ML estimates

Formula  Space group  Case  Functional  Result
trigonal Co5In2La3Te5O30  P312, no. 149  at 300 kelvin  ML-r2SCAN+U  isotopically pure lattice thermal conductivity 7 W/(m K)
MgIr3Ga  Cmcm  -  ML-DFT-r2SCAN  plasma frequency 4.1 eV
monoclinic yttrium indium telluride (YInTe2)  P2_1/m, no. 11  -  ML-DD-RSH-CAM with spin-orbit coupling  estimated band gap 0.8 eV
triclinic Cu4Zn8S3O9  P-1, no. 2  -  ML-DFT-r2SCAN  static permittivity 12